{"compound": "Ba₂GaIrO₆", "space_group": "#225", "method": "ML-r2SCAN", "cohesion energy [eV atom⁻¹]": 5.24}